Machine-learning estimates for materials that may not exist:

We ran ML-DFT (r2SCAN) on Sr$_3$C$_2$N$_4$ (space group No. 15) and found that its average LO phonon energy is 41 meV.